Predictions of a model fitted to DFT for known or invented materials (not calculations)

amorphous Fe64B29Nb7 by ML-r²SCAN (remark: a learned potential made the glass; the modulus is about 15% above a fully relaxed glass's) → Young's modulus 197 GPa
P6/mmm YCo$_5$(0001)/Pnma CaTiO$_3$(010) interface by ML-r²SCAN+rVV10 with HSE06 band edges (remark: this method failed a lab check) → electron barrier 0.41 eV
a-AlScSiMgO$_x$ (Al:Sc:Si:Mg = 29:27:26:18) by an ML model of a learned potential → density 2.99 g/cm³
interface between Pt$_3$Sn(111) and LiAlO$_2$(100) by ML-r²SCAN+rVV10 (remark: this method failed a lab check) → work of separation 0.60 J/m²
Al10FeSi9Ni14 (Pmma) by ML-r²SCAN → predicted band gap 0.00 eV
orthorhombic YIr$_3$Sn$_2$ intermetallic (Pmmn), (012) surface by ML-r²SCAN → surface energy 1.38 J/m2
triclinic AsGa$_4$PSb$_2$ (P-1) by ML-r²SCAN+rVV10 → shear modulus 41.8 GPa
ErGa$_3$ on top of Ge(110) by ML-r²SCAN with HSE06 band edges (remark: this method failed a lab check; 4f levels left out) → electron barrier 0.49 eV
Fm-3m KF(100) on Cc Cu2GeSe3(010) by ML-r²SCAN+rVV10 (remark: this method failed a lab check) → work of separation 0.31 J/m²
Ni(001) on Nb2O5(111) (B-type pentoxide structure) by ML-r²SCAN+rVV10 with HSE06 band edges → electron barrier 0.56 eV
tetragonal AgAlAu$_2$Ba$_2$Si$_4$ (P-4m2) by ML-r²SCAN → formation energy -0.41 eV/atom
hexagonal Sr$_2$CuZn$_2$P$_3$ (strontium copper zinc phosphide) (P6$_3$/mmc), neutral Cu vacancy defect, Cu-rich by ML-r²SCAN → formation energy 0.28 eV